Neither calculated nor measured, every value below is a machine-learned model's estimate of what the named method would find. Some random noise has been added.

Note that the ML-estimated HSE06 binding energy (neutral defects, energy released on pairing) for a Sr–Fe defect pair (Sr_Ge–Fe_i) in zincblende GeSi (ordered alloy phase) is 2.5 eV.
Based on ML-estimated HSE06, the Eb (energy released on pairing) for neutral pair from neutral constituents for a complex of an In-for-Si substitution and Au in an interstitial position in zinc-blende GeSi (an ordered alloy) is estimated at 0.71 eV.
Using ML-estimated HSE06, we find that the E_bind for neutral defects (> 0 is attractive) for Cu on Si's site next to Mg on Si's site in zinc-blende SiGe (F-43m, an ordered alloy) is about 0.60 eV.
The ML-estimated HSE06 data give the binding energy E<sub>b</sub> (neutral pair from neutral constituents, isolated defects minus complex) for a C–F defect pair (C<sub>i</sub>–F<sub>i</sub>) in zinc-blende Si<sub>0.5</sub>Ge<sub>0.5</sub> (chemically ordered alloy) as about 1.15 eV.
Entry for a platinum–beryllium defect pair (Pt_Si–Be_Si) in Si: ML-estimated HSE06 association energy (neutral defects, > 0 is attractive) = 0.8 eV.
